{"formula": "ZrIr₃/AlGaN₂(0001̄) stack", "xc": "ML-r2SCAN with HSE06 band edges", "remark": "this method failed a lab check", "Schottky barrier to the conduction band [eV]": 2.24}
{"formula": "strontium dichloride", "sg": "Fm3̄m, #225", "case": "(111) slab", "xc": "an ML model of the study of adsorption in HSE06+D4 (starting from r2SCAN's structures)", "HSE06-D4 adsorption energy of CO [eV]": -0.11}
{"formula": "CdSc2Se4", "sg": "Fd-3m", "xc": "ML-r2SCAN", "optical dielectric constant calculated with r2SCAN": 7.66}
{"formula": "a-B₀.₄₈Mo₀.₄₁Co₀.₁₁", "xc": "ML-r2SCAN", "remark": "a learned potential made the glass", "gravimetric density [g/cc]": 8.17}